# Surrogate-model predictions for known or invented materials (not first-principles results)

We ran ML-r2SCAN+rVV10 with HSE06 band edges on a hydrogen vacancy defect in C9H3N3 (C2/c, monoclinic) (at the chemical potential limit most favorable to the defect) (remark: further charges may be stable) and found that its energy of defect formation with the Fermi level at the gap centre is 1.95 eV.

We ran ML-r2SCAN with HSE06 band edges on antisite aluminum on the strontium sublattice in strontium aluminum oxide (Sr2Al2O5) (Fmmm, orthorhombic) (at the chemical potential limit most favorable to the defect) (remark: further charges may be stable) and found that its energy of defect formation with the Fermi level at the gap centre is 1.43 eV.